## Pt₅ZnIn₂ [P4/mmm, tetragonal]
ML-DFT-r2SCAN results
worst-axis ρ0λ: 25.9 ×10⁻¹⁶ Ω m²

## Sc₃Ni₇Cu₄ [C2/m, monoclinic]
ML-DFT-r2SCAN results
reflectance at 633 nm: 62.7 %